Output of a DFT surrogate for materials that may not exist (not simulated directly):

When Ca2SnO4 (#55) is calculated with ML-r²SCAN (remark: without LO-TO splitting), the maximum zone-center phonon frequency (no LO-TO splitting) is 622 cm-1.